triclinic Sc₂Al₄Te₆Se₃ (space group P-1, #2), Zn(Al) defect
functional: ML-r2SCAN+rVV10, against HSE06's band edges
defect's deepest level, from the nearer band edge: 0.396 eV

monoclinic TiSi₂O₆ (space group C2/c, #15), Re(Ti) defect
functional: ML-r2SCAN, against HSE06's band edges
defect's deepest level, from the nearer band edge: 2.20 eV

RbErZnSe3 (space group Cmcm), Ba on Er's site
functional: ML-r2SCAN+rVV10, against HSE06's band edges
remark: 4f levels left out
defect's deepest level, from the nearer band edge: 0.55 eV

tetragonal CuBe₂SiTe₄ (space group I-42m, #121), Tl(Be) defect
functional: ML-r2SCAN, against HSE06's band edges
defect's deepest level, from the nearer band edge: 0.355 eV

rhombohedral Y₃InO₆ (space group R-3, #148), Hᵢ defect
functional: ML-r2SCAN, against HSE06's band edges
defect's deepest level, from the nearer band edge: 1.48 eV

hexagonal strontium oxide (space group P6₃mc, #186), Oᵢ defect
functional: ML-r2SCAN, against HSE06's band edges
defect's deepest level, from the nearer band edge: 1.53 eV

ZnTiN2 (space group Pna21), Al on Ti's site
functional: ML-r2SCAN, against HSE06's band edges
defect's deepest level, from the nearer band edge: 0.447 eV

cubic ordered Mg₀.₇₅Hg₀.₂₅S (space group P-43m, #215), Asᵢ defect
functional: ML-r2SCAN, against HSE06's band edges
defect's deepest level, from the nearer band edge: 1.30 eV